# Properties predicted by machine learning for materials that may not exist (not first-principles results)

RbNbMoO6 (P3)
functional: ML-HSE06
remark: without LO-TO splitting
highest optical phonon frequency at Γ: 917 cm⁻¹

tetragonal Ga2AsP (100) [zincblende (110)]/cubic Na2Se (111) junction
functional: ML-r²SCAN+rVV10
remark: this method failed a lab check
work of interfacial separation: 0.28 J/m²

Sr2VO4F (Pc)
functional: ML-r²SCAN
estimated energy gap: 4.05 eV

RuO2/4H-SiC (000-1) metal-semiconductor junction
functional: ML-r²SCAN
interfacial energy σ: -3.48 J/m²

amorphous silicon magnesium phosphorus oxide (Mg/(Si+Mg+P) = 0.23, P/(Si+Mg+P) = 0.07)
functional: ML-r²SCAN+rVV10
remark: a learned potential made the glass
formation energy per atom (E_form): -2.92 eV/atom

tetragonal Fe2B (101) deposited on X1-La2SiO5 (010)
functional: ML-r²SCAN+rVV10 with HSE06 band edges
remark: this method failed a lab check
Schottky barrier height for electrons: 2.37 eV

Ca2Ta2O7 (Cmcm), neutral Ca vacancy, Ca-rich
functional: ML-r²SCAN
formation energy E_f: 10.00 eV

Hf7H17EuO11 (Cc)
functional: ML-HSE06
estimated energy gap: 1.01 eV

antifluorite Li2O (111)/tetragonal Sr2Nb5O9 (001) junction
functional: ML-r²SCAN+rVV10
remark: this method failed a lab check
work of interfacial separation: 1.28 J/m²

GaAs/Si0.03125Ge0.84375Sn0.125 heterostructure, pseudomorphic on In0.125Ga0.875As(001)
functional: ML-HSE06+SOC
remark: this method failed a lab check
barrier height for holes going from GaAs to Si0.03125Ge0.84375Sn0.125: -0.72 eV

AuAs2 (Pbcn)
functional: ML-G0W0@HSE06 with spin-orbit coupling
estimated energy gap: 0.65 eV

CuSiPSe (R3m)
functional: ML-r²SCAN
plasma frequency: 0.99 eV